ML estimates for real and hypothetical materials (not calculations)

According to ML-r²SCAN with HSE06 band edges, interstitial hydrogen in CsCdP3O9 [Pnma] (in the growth that favours it most) (remark: further charges may be stable) has a formation energy with Fermi level in mid gap of 1.2 eV.